Output of a DFT surrogate (not first-principles results):

compound, space group, case, functional, remark, result
YTe on c-BN(110), -, -, ML-DFT-r2SCAN, -, specific interfacial energy 2.8 J m-2
selenium monoxide, "Pca2₁, orthorhombic", "Oᵢ, in the growth environment that most promotes this defect", ML-r²SCAN+rVV10 with HSE06 band edges, further charges may be stable, defect formation energy with EF halfway between the VBM and CBM 0.9 eV
Al₃OsC₄, "Immm, orthorhombic", "Os and Al on each other's sites, charge: 0", ML-DFT-r2SCAN, -, swap energy ΔE_swap for two nearby atoms 2.0 eV
LaSiTe, I4/mmm, -, ML-DFT-HSE06, -, estimated VBM–CBM gap 0.0 eV
aluminium fluoride, "P4/mbm, tetragonal", -, ML-DFT-r2SCAN, -, optical permittivity ε_opt 1.9
Ca2Rh3SiAl4, P-4m2, -, ML-DFT-r2SCAN, -, E_f -0.7 eV per atom
LaReIrSi₂(112) surface, "I4̄m2, tetragonal", -, ML-DFT-r2SCAN, -, surface energy per unit area 1.7 J m-2
K₃InSnO₂F₄, "Aea2, orthorhombic", -, ML-DFT-r2SCAN, -, r2SCAN-calculated ε_inf 2.8
Na₂Pd₂H, "P4/mmm, tetragonal", -, ML-r²SCAN+rVV10, -, elastic shear modulus 27 GPa
Rb₆Zn₁₅In₂As₁₃P, "P2₁/m, monoclinic", -, ML-DFT-HSE06, -, optical permittivity ε_opt 10
amorphous Si26.7Sc4.5Ti3.5O61.3N3.9, -, -, an ML model of a learned potential, -, volumetric mass density 2.5 g cm⁻³
KLiBe₃O₄, "C2/m, monoclinic", -, ML-DFT-r2SCAN, -, r2SCAN-calculated ε_inf 2.7
Ni(001)/corundum-type In₂O₃(0001) interface, -, -, ML-r²SCAN+rVV10 with HSE06 band edges, -, Schottky barrier height for electrons -0.4 eV
bismuth bromide(011̄2) surface, "R3̄, rhombohedral", from the bulk band edges, ML-r²SCAN+U+rVV10, -, VBM depth below vacuum 7.2 eV
Ba₄Ga₂O₇, "P2₁/c, monoclinic", "N_O, in the growth environment that most promotes this defect", ML-r²SCAN with HSE06 band edges, further charges may be stable, defect formation energy with EF halfway between the VBM and CBM 1.5 eV
B₂O₂(O₂), "C2/m, monoclinic", (111̄) slab, ML-RPBE, -, E_ads(N) from RPBE 2.7 eV
Ni₂Bi₂RuO₇, "P4₁22, tetragonal", "O diffusing interstitially, path: the easiest", ML-HSE06 on a learned potential's paths, -, migration energy 1.0 eV
TlSr₂₆Se₂₆Br(110) surface, "Fm3̄m, cubic", -, ML-DFT-r2SCAN, -, surface energy per unit area 0.6 J m-2
tribarium silicate(201) surface, "P4/ncc, tetragonal", from the bulk band edges, ML-DFT-r2SCAN, -, VBM depth below vacuum 3.6 eV
HfBTe, "P3̄m1, trigonal", -, ML-DFT-r2SCAN, -, elastic shear modulus 29 GPa
AuZn on top of c-BN(001), -, -, ML-r²SCAN with HSE06 band edges, this method failed a lab check, Schottky barrier height for electrons 3.2 eV
NaLiAl₂S₂O₂(0001) surface, "R3̄c, rhombohedral", -, ML-DFT-r2SCAN, -, VBM depth below vacuum 3.7 eV
BiSTe(100) surface, "P2₁3, cubic", -, an ML model of the study of adsorption in HSE06+D4 (starting from r²SCAN's structures), -, ΔE_ads(HCOO) at the HSE06-D4 level -0.7 eV
amorphous As20S46Se34, -, -, ML-r²SCAN+rVV10, a learned potential made the glass, elastic modulus (E) 12 GPa
In₂Al₃Bi, "C2/m, monoclinic", -, ML-DFT-r2SCAN, -, E_f 0.1 eV per atom
glassy B₂O₃/Al₂O₃-doped HfO₂ (2.6 mol% B₂O₃ and 2.6 mol% Al₂O₃), -, -, ML-r²SCAN+rVV10, a learned potential made the glass, volumetric mass density 9.0 g cm⁻³
Sr₃Ga₄Ag₂Pt₁₂W₃, "P3m1, trigonal", -, ML-DFT-r2SCAN, -, elastic shear modulus 56 GPa
V3Sb on 3C-SiC(001), -, -, ML-DFT-r2SCAN, -, specific interfacial energy 2.2 J m-2
hexagonal Tm(0001)/hexagonal InN(101̄0) junction, -, -, ML-r²SCAN+rVV10, this method failed a lab check, interface separation energy 3.7 J m-2
Ti host with Sn solute at T = 550 K, -, -, ML-DFT-r2SCAN, -, ΔG_seg at grain boundaries -0.2 eV
Pnma CaSnO3(001) on P-3m1 SrZn2As2(0001), -, -, ML-r²SCAN+rVV10 with HSE06 band edges, -, band offset VBM(CaSnO₃) − VBM(SrZn₂As₂) -3.4 eV
trigonal NiTe₂(0001)/rhombohedral Al₂O₃(0001) junction, -, -, ML-r²SCAN+rVV10, this method failed a lab check, interface separation energy 0.5 J m-2